Estimated by a model fitted to DFT

At the surrogate HSE06 level, O on As's site next to Ti on Ga's site in zinc-blende GaAs (remark: shallow levels aren't counted) shows a thermodynamic +1/0 level above the valence band of 0.63 eV.